# Neural-network predictions (not first-principles results)

Task: estimate the ML-r²SCAN result for YNi2O4 in Cmcm, orthorhombic.
Answer: magnetisation 0.303 T

Task: estimate the ML-r²SCAN result for V5RhSi2 in P-4m2.
Answer: magnetisation 0.044 T